1. interface between Cu3Au (111) and PbF2 (111) (fluorite structure): ML-r²SCAN+rVV10 (remark: this method failed a lab check) wetting angle θ 127 deg